Estimates for ideal, clean interfaces

estimated r²SCAN+rVV10 run on film of Na(110) on ZrMo₂(100) finished: W_sep = 1.35 J m-2
estimated r²SCAN+rVV10 run on film of fcc Co(100) on ScSe(100) finished: W_sep = 2.06 J m-2